Learned estimates of DFT results for real and hypothetical materials (not simulated directly)

ML-r²SCAN with HSE06 band edges run on orthorhombic BaGaNdO₄ (P2₁2₁2₁, no. 19), Cu incorporated on the Ga sublattice, at the defect's most favorable μ limit (remark: further charges may be stable) finished: formation energy (E_F = E_g/2) = 0.13 eV